# Predictions of a model fitted to DFT (not calculations)

- LiRb2AsO4 (Cmc2_1): ML-r2SCAN predicted band-gap energy 4.62 eV
- NiTiF6 (P-31m): ML-HSE06 predicted band-gap energy 5.17 eV